ML-HSE06 hybrid DFT gives a H interstitial (H_i) in Sr3GaN3 in P63/m, No. 176 (remark: further charges may be stable) a transition level ε(+1/0) measured from the VBM of 1.43 eV. an ML model of a dielectric-dependent hybrid + spin-orbit coupling predicts that K0.5Ag0.5TaO3/SrSnO3 on SrTiO3(001) (remark: this method failed a lab check) has a valence band offset of K0.5Ag0.5TaO3 with respect to SrSnO3 of 0.94 eV. ML-r2SCAN+rVV10 gives glassy (SnO2)0.795(La2O3)0.163(In2O3)0.042 (remark: a learned potential made the glass) a formation energy per atom of -2.27 eV/atom. an ML model of a dielectric-dependent hybrid + spin-orbit coupling predicts that the potassium niobate/K0.5Na0.5Ta0.5Nb0.5O3 interface, strained to SrTiO3 (001) (remark: this method failed a lab check) has a conduction band offset of K0.5Na0.5Ta0.5Nb0.5O3 with respect to KNbO3 of 0.47 eV. ML-r2SCAN meta-GGA gives RhIn on Ga2AsP(110) an interfacial energy per unit area (γ_int) of 0.78 J/m^2. ML-HSE06 on a learned potential's paths predicts that V_Br migration in Nd3Ge2S8Br in Cm, No. 8 (ion charge: -1, path: the easiest) has a migration energy ΔEm of 1.35 eV. ML-r2SCAN+rVV10 predicts that iron diarsenide (010) covered by CaGe2O5(10-1) (remark: this method failed a lab check) has a work of separation W_sep of 0.90 J/m^2. an ML model of a dielectric-dependent hybrid + spin-orbit coupling gives β-Al0.25In0.25Ga1.5O3/β-Al0.75In0.5Ga0.75O3 on β-Sc2O3(001) (remark: this method failed a lab check) a valence band offset of β-Al0.25In0.25Ga1.5O3 with respect to β-Al0.75In0.5Ga0.75O3 of -0.06 eV. ML-r2SCAN meta-GGA gives ZnSiSe in Pmn21, No. 31 a bulk elastic modulus of 70 GPa. ML-r2SCAN meta-GGA predicts that the (411) surface of CsCuF5 in Immm (from the bulk band edges) has an ionization energy of 8.29 eV. ML-r2SCAN+U gives the (11-24) surface plane of CrHfPO6 in P-31c, No. 163 a specific surface energy of 1.26 J/m^2. ML-r2SCAN+rVV10 predicts that Li2BeGeTe4 in R-3, No. 148 has a bulk elastic modulus of 28.7 GPa. ML-r2SCAN+rVV10 predicts that TlNaSe3 in Cmc21, No. 36 has a conduction-band effective mass of 0.39 mₑ. ML-HSE06 hybrid DFT predicts that Al-site Be (Be_Al) in BiAl2O4F in P32, No. 145 (remark: further charges may be stable) has a transition level ε(0/-1) measured from the VBM of 0.94 eV. ML-r2SCAN on a learned potential's paths gives Vac_Te migration in zinc blende VTe (path: the easiest) a migration energy ΔEm of 1.00 eV. ML-r2SCAN meta-GGA predicts that CeBi3S6 in P21/m (temperature: 300) has a directionally averaged lattice thermal conductivity κl at room temperature for a monoisotopic composition (Peierls–Boltzmann equation, r2SCAN) of 1.22 W/mK. ML-r2SCAN+rVV10 gives the (100) surface plane of Zn3Ge2 in Cmcm, No. 63 a specific surface energy of 0.72 J/m^2. ML-HSE06 hybrid DFT predicts that TaTi3ZnPN8 in Cm has a predicted band gap of 1.63 eV. ML-r2SCAN meta-GGA gives Mg2Ge in Fm-3m, No. 225 an electronic dielectric permittivity εel (r2SCAN meta-GGA) of 13.3. ML-r2SCAN with HSE06 band edges predicts that C on O's site in LiCuO in I4/mmm (remark: further charges may be stable) has a transition level ε(+1/0) measured from the VBM of 0.54 eV. ML-r2SCAN meta-GGA gives a ScCu contact on silicon(110) an interfacial energy per unit area (γ_int) of -0.55 J/m^2. ML-r2SCAN meta-GGA gives Mg12CuIn3 in P4/mmm, No. 123 a formation energy from the elements of -0.05 eV/atom. an ML model of the study of adsorption in HSE06+D4 (starting from r2SCAN's structures) predicts that the (0001) surface plane of InY2Se3 in P-3m1, No. 164 has an E_ads of H2O (HSE06+D4) of -0.50 eV. ML-r2SCAN+rVV10 with HSE06 band edges gives Tl(0001) on YF3(010) (β-YF3 structure) a barrier height ΦBn of 3.11 eV. ML-r2SCAN meta-GGA predicts that C12H13N7O3 in P-1 has an electronic dielectric permittivity εel (r2SCAN meta-GGA) of 2.97. ML-r2SCAN+rVV10 predicts that glassy Ga21As32Sb19Se28 (at.%) (remark: a learned potential made the glass) has a formation energy per atom of -0.19 eV/atom. an ML model of a dielectric-dependent hybrid + spin-orbit coupling predicts that the sodium antimonate/potassium tantalate interface, strained to Y0.5Bi0.5ScO3 (001) (remark: this method failed a lab check) has a valence band offset of NaSbO3 with respect to KTaO3 of -0.44 eV. ML-r2SCAN meta-GGA gives Ca3FeO6 in R-3, No. 148 a predicted band gap of 0.00 eV. ML-r2SCAN+U gives PbFe4S2O12 in R3m a bulk elastic modulus of 108 GPa. ML-DFT (PBEsol) predicts that Nb3Zn in Pm-3n, No. 223 has an elastic shear modulus of 54 GPa. ML-HSE06 hybrid DFT predicts that Li3Cd3TaO7 in R3, No. 146 has a predicted band gap of 3.46 eV. ML-r2SCAN+rVV10 predicts that BaMgB2Mo7S12 in P1, No. 1 has a hole effective mass of 3.9 mₑ.